Machine-learning estimates, not calculations

compound & symmetry & system & theory & remark & result \\
\hline
Ga2O3 & C2/m & vanadium migration by the interstitial mechanism, β-phase, charge +5 & ML-r²SCAN & - & migration barrier 1.11 eV \\
rutile TiO2 & - & Ge on Ti's site next to Sr on Ti's site & ML-estimated HSE06 & shallow levels aren't counted & transition level above valence band (0/-2) 0.79 eV \\
molybdenite (MoS2) & P63/mmc & Zr substituting for Mo adjacent to the N-on-S substitution & ML-HSE06 & - & binding energy at E_F = mid-gap -0.25 eV \\
SiC & F-43m & Ni_int [+2], 3C & surrogate r2SCAN & - & long-range migration barrier 2.84 eV \\